Cu3TeS3At (space group R3m, rhombohedral) was studied in ML-r2SCAN meta-GGA, where its elastic constant C12 equals 40 GPa.

Within ML-r2SCAN meta-GGA, LiSrZr2F11 (space group I4/m, tetragonal) is found to have a vibrational frequency with the highest IR intensity of 421 cm-1.

H_i in Zn2SbI (space group I-42d, tetragonal) was studied in ML-r2SCAN+rVV10, against HSE06's band edges, where its min(E_T − E_V, E_C − E_T) for the deepest defect level equals 0.85 eV.

Within ML-r2SCAN shifted to the HSE06 gap+SOC, Cs3NbSeS3 (space group R3m) is found to have a birefringence in the long-wavelength limit of 0.0182.

Within ML-r2SCAN+U shifted to the HSE06 gap, Cu4B2PdO8 (space group P-1) is found to have an estimated E_onset − E_g of 0.130 eV.

Y3ZnRhV2Sn2 (space group Amm2, orthorhombic) was studied in ML-r2SCAN meta-GGA, where its imaginary part of the interband dielectric function at 1 eV equals 24.9.

Within ML-r2SCAN meta-GGA, Sr2ZnNbO6 (space group P21/c, monoclinic) is found to have a vibrational Helmholtz energy A_vib at 1000 K of -290 meV per atom.

Hf2ZnAl5 (space group P4/n, tetragonal) was studied in ML-r2SCAN meta-GGA, where its root-mean-square Fermi velocity equals 6.86 ×10⁵ m/s.

Within ML-r2SCAN+U and HSE06, LiMgCoF6 (space group P42nm, tetragonal) is found to have a wavenumber of the highest-lying longitudinal polar phonon of 661 cm-1.

SrCuF4 (space group I41/a, tetragonal) was studied in ML-r2SCAN meta-GGA, where its energy offset ΔE to the next same-spin valence band equals 0.007 eV.

Mg3HgGe8Br6Cl18 (space group C2/c, monoclinic) was studied in ML-r2SCAN meta-GGA, where its r²SCAN bandgap excluding SOC equals 2.84 eV.

Nd3Bi5O12 (space group I-43m) was studied in ML-r2SCAN meta-GGA, where its vibrational Helmholtz energy A_vib at 200 K equals 32.9 meV per atom.

AgCdGaTe3 (space group Cm, monoclinic) (absolute temperature 300 K) was studied in ML-r2SCAN+rVV10, where its 4ph percentage of the scattering rate of heat-carrying modes equals 29.2.

Y2CaGe2 (space group P4/mbm) was studied in ML-r2SCAN meta-GGA, where its ħω_p (max) equals 2.28 eV.

Within ML-r2SCAN meta-GGA, La8YTl8Cd7 (space group P21/c, monoclinic) is found to have a C_abs/V of a small sphere in water (400–700 nm) of 18.5 μm²/μm³.

Within ML-r2SCAN meta-GGA, AgTi2(VO4)3 (space group R-3c, rhombohedral) is found to have an estimated smallest direct gap of 1.92 eV.